Learned estimates of DFT results for materials that may not exist

Crystal, Space group, Functional, Result
Er3Cd2AgB6O16, "P312, #149", ML-r²SCAN, square of the maximum thickness-mode electromechanical coupling factor 0.08 %
Hf6Mg6Al9V3Ni2Pd, "P-6m2, #187", ML-r²SCAN, stiffness coefficient c33 182 GPa
BaMgOSe, Cmcm, ML-r²SCAN, sub-bandgap reflectance 0.126
LaCo2Si, R-3m, ML-r²SCAN, interband part of Im ε(ω) at a photon energy of 1 eV 30.0